Approximate values from a learned model for known or invented materials

- Ba₃Mg₁₁Zn₄Si₄Au₅ (Cm): ML-r²SCAN interband ε2 (1.25 eV) 22.7
- IrNi₉Sc₂ (P6̄m2): ML-r²SCAN interband ε2 (1.25 eV) 41.4
- Sr4Nb8Cu3Sn2W3 (P-4m2): ML-r²SCAN interband ε2 (1.25 eV) 26.9
- Pd₆Co₆Y (Immm): ML-r²SCAN interband ε2 (1.25 eV) 36.2
- Zn₃Rh₄Sr (R3̄m): ML-r²SCAN interband ε2 (1.25 eV) 27.0
- Ca₄HoAs₂ (P4₂/mnm): ML-r²SCAN interband ε2 (1.25 eV) 9.7
- MgAuCu₂ (F4̄3m): ML-r²SCAN interband ε2 (1.25 eV) 5.52
- PdEr₄Te₃ (Cmmm): ML-r²SCAN interband ε2 (1.25 eV) 10.0
- Zn₇ScCa₂ (P4̄m2): ML-r²SCAN interband ε2 (1.25 eV) 25.3
- Ga3Cu4As2Pt18 (Imm2): ML-r²SCAN interband ε2 (1.25 eV) 43.1
- Sc6Te5Se5 (I4/mmm): ML-r²SCAN interband ε2 (1.25 eV) 2.52
- Ag₅Sc₄Ca (P4/mmm): ML-r²SCAN interband ε2 (1.25 eV) 8.1